ML-r2SCAN+rVV10 gives ZnWO₄(111) (P2/c) grown on HfO₂(111̄) (P2₁/c) (remark: this method failed a lab check) a work of separation W_sep of 1.72 J m-2. ML-r2SCAN+U gives tetragonal strontium calcium manganese oxide (Sr₃CaMn₂O₈) (P4₃22, no. 95) an electron band mass of 1.21 m₀. ML-r2SCAN+rVV10 gives amorphous Sn62Zn25W13 oxide (remark: a learned potential made the glass) an elastic modulus (E) of 108 GPa. ML-r2SCAN+rVV10 with HSE06 band edges gives Cu(001) on Sc2O3(110) (bixbyite structure) a ΦBn of 2.23 eV. ML-r²SCAN predicts that a neutral aluminum vacancy in hexagonal Zr-Tc-Al compound Zr₂TcAl₃ (P6₃/mmc, no. 194) (Al-rich) has an energy of formation of 2.97 eV. ML-r²SCAN gives the (0001) facet of trigonal barium indium arsenide (BaInAs) (P3m1, no. 156) (from the bulk band edges) a valence band maximum below the vacuum level of 2.95 eV. ML-r²SCAN predicts that trigonal cesium rubidium hafnium fluoride (CsRbHfF₆) (P3̄1c, no. 163) has a hole effective mass mh* of 26.8 m₀. ML-r²SCAN predicts that orthorhombic Sr₉La₆In₆Ga₄Ge₅ (Cmcm, no. 63) has an incompressibility of 42.8 GPa. ML-r2SCAN+rVV10 with HSE06 band edges predicts that Ir(111) (Fm3̄m) deposited on CaS(100) (Fm3̄m) (remark: this method failed a lab check) has a ΦBn of 1.09 eV. ML-r2SCAN+rVV10 gives tetragonal calcium gallium phosphide (CaGaP) (P4/nmm, no. 129) an enthalpy of formation of -0.89 eV/atom. ML-r2SCAN+U predicts that RbTlFeCrVO5(PO4) (Pnma) has an enthalpy of formation of -2.17 eV/atom. ML-r2SCAN+U+rVV10 and HSE06 gives Ca3Mn9As2I4O16 (C2/m) a high-frequency dielectric constant of 3.97. ML-r2SCAN with HSE06 band edges gives silicon substituting for carbon in cubic Mg₂C (dimagnesium carbide) (Fm3̄m, no. 225) (in the growth that favours it most) (remark: further charges may be stable) a formation energy with the Fermi level at midgap of 1.66 eV. ML-r2SCAN+rVV10 predicts that Sr(101̄0) (P6₃/mmc) grown on CdTe(111)B (F4̄3m), fit 3 (remark: this method failed a lab check) has a work of separation W_sep of 1.97 J m-2. ML-r2SCAN+rVV10 gives tetragonal Bi₂SiO₄(SO₄) (I4̄, no. 82) a shear modulus G of 50 GPa. ML-r²SCAN gives orthorhombic Ti₂NiAsOF₅ (Pbcm, no. 57) an estimated E_gap of 0.10 eV. ML-r²SCAN predicts that monoclinic vanadium chromium germanide (VCrGe₂) (P2₁/c, no. 14) has an enthalpy of formation of -0.13 eV/atom. ML-r²SCAN gives Al₀.₉₇Ti₀.₀₃O₁.₅₁₅ glass (remark: a learned potential made the glass) an estimated gap with tail states of 3.42 eV. ML-r2SCAN+U predicts that monoclinic Zr₄Cd₆Ni₁₅Te₅O₄₀ (Cc, no. 9) has an enthalpy of formation of -1.62 eV/atom. ML-r²SCAN gives the (010) surface of AgPdTlF6 (Cc) (from the bulk band edges) a valence band maximum below the vacuum level of 6.99 eV. ML-r²SCAN predicts that Ti3NiBiSb (Cmmm) has an enthalpy of formation of -0.41 eV/atom. ML-r²SCAN gives monoclinic KSc(CrO₄)₂ (C2/m, no. 12) a static dielectric constant ε0 of 9.0. ML-HSE06 + spin-orbit coupling gives InP/AlAs on InAs(110) (remark: this method failed a lab check) a valence band discontinuity ΔEv (positive if higher in InP) of -0.07 eV. ML-r2SCAN+rVV10 predicts that tetragonal RbYIn₂HgTe₈ (P4/nbm, no. 125) has an electron band mass of 0.33 m₀. ML-r²SCAN gives monoclinic barium yttrium silicide (Ba₃Y₂Si₃) (Pc, no. 7) an enthalpy of formation of -0.55 eV/atom. ML-r²SCAN gives the (001) surface of Gd2HfTiV7O17 (P1) a valence band maximum below the vacuum level of 3.31 eV. ML-r2SCAN with HSE06's shift predicts that Zr₀.₄₈Hf₀.₂₆Ti₀.₂₆O₂ glass (remark: a learned potential made the glass; this method failed a lab check) has an estimated optical band gap (Tauc) of 4.37 eV. ML-r2SCAN+rVV10 with HSE06 band edges gives W(110) on ZrO₂(1̄11) (baddeleyite structure) a ΦBn of 1.48 eV. an ML model of the study of adsorption in HSE06 (starting from r2SCAN+rVV10's structures) predicts that the (1 0 1) facet of orthorhombic titanium rhodium niobium oxide (TiRh₂NbO₅) (P2₁2₁2₁, no. 19) has an E_ads(H) from HSE06 of -0.92 eV. ML-r2SCAN+rVV10 with HSE06 band edges predicts that P3121 AlPO4(0001) on F-43m ScPdSb(110) has a valence band discontinuity ΔEv (positive if higher in AlPO₄) of -5.26 eV. ML-HSE06 gives sulfur substituting for sodium in monoclinic Na₃InF₆ (sodium hexafluoroindate) (P2₁/c, no. 14) (remark: further charges may be stable) a charge-state transition level (+1/0) referenced to the VBM of 4.84 eV. ML-r²SCAN gives monoclinic niobium rhodium telluride (Nb₄Rh₁₇Te₄) (Cm, no. 8) a shear modulus G of 58 GPa.